Surrogate-model predictions

[ML-r2SCAN+rVV10] tetragonal CuAl₂ (211)/tetragonal YSi₂ (103): W_sep = 1.89 J/m2
[ML-r2SCAN+rVV10] hexagonal Ti (0001)/hexagonal NiSb (0001): W_sep = 4.36 J/m2
[ML-r2SCAN+rVV10] I4/mcm Cr5B3(101) on Fd-3m LaPt2(100): W_sep = 3.75 J/m2
[ML-r2SCAN+rVV10] orthorhombic CaNb₂O₄ (010)/columbite MgNb₂O₆ (100): W_sep = 3.12 J/m2